| Formula | Symmetry | System | Method | Result |
|---|---|---|---|---|
| PtRh | P42/nmc | (112) surface | ML-DFT-r2SCAN | F adsorption energy (r2SCAN) 0.16 eV |
| rhombohedral Sn2Cr10Ta3C10(0001) slab | R-3m | - | an ML model of the study of adsorption in HSE06 (starting from r2SCAN's structures) | H2O adsorption energy (HSE06) -0.27 eV |
| orthorhombic Ta2TiB4(121) slab | Immm | - | an ML model of the study of adsorption in HSE06+D4 (starting from r2SCAN+rVV10's structures) | ΔE_ads of H (HSE06-D4) -1.00 eV |
| tetragonal TaTiSb(112) slab | I4/mmm | - | ML-DFT-r2SCAN | Cl adsorption energy (r2SCAN) -2.67 eV |